Values estimated by a neural network for materials that may not exist (not simulated directly):

Li₉ZnO₅ (P1̄)
functional: ML-r2SCAN+SOC
spin splitting of the conduction band: 0.0 meV

phosphorus trioxide (C2)
functional: ML-r2SCAN+SOC
spin splitting of the conduction band: 0.0 meV

Ca₄Pb₃GeN₈ (R3̄m)
functional: ML-r2SCAN+SOC
spin splitting of the conduction band: 0.0 meV

Sr5Mg3Cd3O11 (R-3m)
functional: ML-r2SCAN+SOC
spin splitting of the conduction band: 0.0 meV

C₁₄H₁₃N₃O₃S (P2₁/m)
functional: ML-r2SCAN+SOC
spin splitting of the conduction band: 0.0 meV

Li₃Zn₂AgO₆ (C2/m)
functional: ML-r2SCAN+SOC
spin splitting of the conduction band: 0.0 meV

C₁₆H₂₂S₈O (C2)
functional: ML-r2SCAN+SOC
spin splitting of the conduction band: 0.0 meV

Ba₂PdTeO₆ (C2/m)
functional: ML-r2SCAN+SOC
spin splitting of the conduction band: 0.0 meV

K₂GeP₂ (Ibam)
functional: ML-r2SCAN+SOC
spin splitting of the conduction band: 0.0 meV

La₂ZnSnO₆ (P2₁/c)
functional: ML-r2SCAN+SOC
spin splitting of the conduction band: 0.0 meV

AgAl₅S₈ (I4̄c2)
functional: ML-r2SCAN+SOC
spin splitting of the conduction band: 0.0 meV

ZnCaTe2 (C2/m)
functional: ML-r2SCAN+SOC
spin splitting of the conduction band: 0.0 meV